README: all listed values are machine-learned estimates of what the stated method would give and should not be cited as calculations or measurements. Some random noise has been added.

Modelling the Cl_C substitutional defect adjacent to Ti at an interstitial site in 3C-SiC (remark: all defects neutral) with ML-predicted HSE06, one finds that the defect-defect binding energy is about 0.42 eV.
We consider the Se-on-O substitution as a nearest neighbour of the C-on-Si substitution in HfSiO4 (I41/amd) (remark: all defects neutral), for which the ML-predicted HSE06 pair binding energy is 2.24 eV.
Turning to Ce(111) deposited over 1.25 ML of H on MoB(110) (α-MoB structure) (remark: this method has passed no lab check, and failed one on pairs that react), the ML-predicted r2SCAN+rVV10 relaxed work of separation (cost per unit area of detaching the film, with the impurity on the more favourable face) amounts to about 2.8 J/m².
For the incremental binding energy (separate cluster and interstitial minus the combined complex, all neutral) of a monovacancy with three In substituted in its first shell in silicon with interstitial B attached, ML-predicted HSE06 yields 3.5 eV.
For ZrO2(210) (polar orthorhombic hafnia structure) coated with Mo(110), with B at 1/3 monolayer coverage at the boundary (remark: not checked against measurements), ML-predicted r2SCAN gives the relaxed film-substrate work of separation as 1.7 J/m2.
ML-predicted HSE06 | the first-neighbour pair formed by the Na_i defect and the Cl interstitial in silicon | neutral complex binding energy | about 1.36 eV
The solute segregation energy (energy with the dopant at its preferred interface site less that with it in the semiconductor) for the Sc/Ge(001) interface with the Zr interstitial (remark: an idealized interface), according to ML-predicted r2SCAN, is -1.0 eV.
Property: bulk-to-interface transfer energy (dopant energy at the best interface site minus that in the semiconductor); system: the Yb (fcc)/SiGe(001) interface with one Pd atom in an interstitial position (remark: an idealized interface); ML-predicted r2SCAN value: about -2.1 eV.
The ML-predicted HSE06 pair binding strength (energy by which the neutral pair lies below its separate neutral constituents) for Bi substituting for O as a nearest neighbour of an interstitial H atom in La2O3 is about 3.4 eV.
Applied to Tl(0001) on α-cristobalite-type SiO2(001) with 9.2e14 atoms/cm² of Ti trapped beneath the film (remark: this method failed a lab check: a work of adhesion's change between two substrates), ML-predicted r2SCAN+rVV10 gives the relaxed work of separation as 1.9 J/m2.
Method: ML-predicted r2SCAN; property: segregation energy (negative when the best interface site is more stable than a site inside the semiconductor); structure: Se substituting for Si at the buried interface of Ni3Ge-covered SiGe(001) (remark: an idealized interface); value: -1.77 eV.
With ML-predicted HSE06, the binding energy for the Sc interstitial paired with an interstitial Co atom at nearest-neighbour distance in Sc2O3 (remark: all defects neutral) is about 0.6 eV.
Here the binding energy of the added interstitial for the defect in Ge (Fd-3m) made by adding a single W interstitial to the vacancy-centred Se2V cluster (remark: all defects neutral) is given by ML-predicted HSE06 as about 2.3 eV.
This section concerns the Cl_P substitutional defect immediately neighbouring the Bi-on-P substitution in zinc-blende InP (remark: all defects neutral), whose binding energy in ML-predicted HSE06 is about 0.6 eV.
The ML-predicted HSE06 value of the complex binding energy (sum of the two neutral formation energies minus that of the neutral pair) for the Ti_i defect immediately neighbouring the Te-on-S substitution in zinc-blende ZnS is 0.3 eV.
